Calculated results with some random noise added

Formula & Symmetry & System & Functional & Result \\
\hline
HfO2 & P21/c & Ca migration by the interstitial mechanism, monoclinic, charge +2 & approximate r2SCAN & migration barrier (within the (-1 0 2) plane) 2.57 eV \\
Y2O3 & - & He_int carrying total charge 0, bixbyite & approximate r2SCAN & kinetic barrier to long-range diffusion (in all three dimensions) 1.07 eV \\
GaP & F-43m & Sb_i in the +1 charge state, zinc-blende & approximate r2SCAN & activation energy for migration (in all three dimensions) 1.11 eV \\
zinc-blende CdTe & - & Br(i)^-1 & approximate r2SCAN & kinetic barrier to long-range diffusion (in all three dimensions) 0.63 eV \\